Estimated by a model fitted to DFT

At the ML-r2SCAN+rVV10 level, TmAu(100) [Pm3̄m] on top of Zr₃Al₃C₅(0001) [P6₃/mmc] shows a separation work of 2.95 J/m2.

According to ML-r2SCAN+rVV10, Re(0001)/CoSi₂(110) (remark: this method has passed no lab check, and failed one on pairs that react) has an ideal work of separation (W_sep) of 4.59 J/m2.

According to ML-r2SCAN+rVV10, Pnnm Zr2Se(110) on Fm-3m Ac(111) has a separation work of 1.95 J/m2.

At the ML-r2SCAN+rVV10 level, CuSe₂(010) [Pnnm] on top of ScNiBi(110) [F4̄3m] (remark: this method failed a lab check: work of separation) shows a separation work of 1.57 J/m2.

According to ML-r2SCAN+rVV10, P63/mcm Zr5Al3C(10-10) on P4/mmm Sr2Nb5O9(001) has a separation work of 1.74 J/m2.

At the ML-r2SCAN+rVV10 level, CuSe₂(101) [Pnnm] on top of Mo₂GaC(101̄0) [P6₃/mmc] shows a separation work of 1.51 J/m2.

At the ML-r2SCAN+rVV10 level, HoTl(111) [Pm3̄m] on top of LaNi₂(111) [Fd3̄m] shows a separation work of 2.61 J/m2.

At the ML-r2SCAN+rVV10 level, SrO(100) [Fm3̄m] on top of Ca₄Sb₂O(001) [I4/mmm] shows a separation work of 0.58 J/m2.